# Learned estimates of DFT results for materials that may not exist (not first-principles results)

Calculations on BaF2(111) with a Bi(0001) overlayer with ML-r²SCAN+rVV10 with HSE06 band edges yield an electron Schottky barrier of 3.9 eV.

With ML-r²SCAN with HSE06 band edges, we obtain for InBi on a SiGe(110) substrate (remark: this method failed a lab check) an electron Schottky barrier of 0.9 eV.